Estimates, from a fitted model

# ML-estimated band gap [eV]; ML-estimated formation enthalpy [eV/atom]; ML-estimated melting point [kelvin]
Pb0.3Sn0.9Se0.1Te0.7 is 0.23, -0.29, 830
Ca2N4SiZr is 3.17, -1.53, 2200
Cs2As2PdSe6 is 1.29, -0.60, 760
Br2O3 is 3.00, -0.04, 380
cadmium zinc selenide Cd0.89Zn0.11Se is 1.79, -0.74, 1400
K2Cd3(B4O7)4 is 4.51, -2.54, 1200
manganese chromium copper oxide MnCrCuO6 (Pc) is 1.12, -1.52, 1100
P4/nmm AsCaOPr is 1.76, -2.47, 2000
CoSi3As0.06P2.94 is 1.44, -0.39, 1400
Ca3In2P3.96As0.04 is 1.46, -0.95, 1500
sodium gold sulfide NaAuS is 2.33, -0.68, 930
P2_1/c O6PScSr2 is 4.93, -3.40, 2100
zinc magnesium tungsten oxide Zn0.51Mg0.49WO4 (P2/c) is 4.03, -2.37, 1500
Ca8Ga10B12O41 is 5.41, -2.78, 1500
lutetium thulium vanadium oxide Lu0.44Tm0.56VO4 is 3.64, -3.15, 2000
potassium platinum lead iodide K2Pt0.98Pb0.02I6 is 1.37, -0.85, 720
rubidium silver chloride RbAgCl2 is 4.09, -1.44, 710
Li2Se4SiZn is 3.08, -1.01, 1100
rubidium cesium chloride Rb0.25Cs0.75Cl is 7.96, -2.29, 890
MnSe3 is 1.25, -0.48, 980
FMg5O9Tl3 is 2.84, -2.11, 1700
Sn0.4Ge0.6O2 is 4.05, -1.96, 1700
K0.98Li0.02Si2P3 is 1.74, -0.47, 1300
Rb0.02K1.98Ga3CuSe6 is 1.72, -0.95, 1100
Ge2HgNa2Se6 is 2.19, -0.59, 780
BaGeSe2 is 1.83, -1.29, 1300
H9ReSr is 3.73, -0.22, 670
ordered ZnS0.5Te0.5 is 2.54, -0.79, 1500
Cmcm CsEr1.8V0.2Cu3S5 is 1.54, -1.35, 1500
SrBiCl0.5F0.5O2 is 3.54, -2.37, 1400
Sb0.01Nd0.99PS is 1.30, -1.76, 1900
barium gadolinium magnesium oxide BaGd2MgO5 is 5.08, -3.46, 2200